Within ML-r2SCAN, GaRuHf in P-62m is found to have a CIELAB lightness of 74.4.
Sn$_{2}$Mn$_{2}$Sm in I4/mmm was studied in ML-r2SCAN, where its average elastic wave velocity v$_{m}$ equals 2.30 km/s.